Rough figures, taken from calculations and perturbed at random.

At the approximate r²SCAN+rVV10 with HSE06 band edges level, the electron barrier from the lower sheet into the upper for a bilayer with SnS2 on top of In2Se3-oct is 0.39 eV.
With exchange and correlation described by approximate r²SCAN+rVV10 with HSE06 band edges, the electron barrier from the lower sheet into the upper for a bilayer with MoSeTe on top of WS2 is 0.25 eV.
For PbO on Bi2Te2S, we find the approximate r²SCAN+rVV10 with HSE06 band edges electron barrier from the lower sheet into the upper to be 2.86 eV.
Going by approximate r²SCAN+rVV10 with HSE06 band edges, the electron barrier from the lower sheet into the upper for a bilayer with SnSb2Te4 on top of In2Se3-oct (remark: unreliable, as it has next to no gap) should be about 0.9 eV.
The table lists the approximate r²SCAN+rVV10 with HSE06 band edges electron barrier from the lower sheet into the upper for MoTe2 on MoSe2 as 0.45 eV.
Evaluating the electron barrier from the lower sheet into the upper for a bilayer with phosphorene on top of BiI3 with approximate r²SCAN+rVV10 with HSE06 band edges gives 0.70 eV.
